Values estimated by a neural network for real and hypothetical materials.

an orthorhombic Y4C5(010)/perovskite KTaO3(110) stack was studied in ML-r2SCAN+rVV10 (remark: this method failed a lab check), where its work of separation per unit area equals 1.84 J/m².
Pmmn CuTe(001) on Fm-3m CaSe(100) was studied in ML-r2SCAN+rVV10 (remark: this method failed a lab check), where its work of separation per unit area equals 0.31 J/m².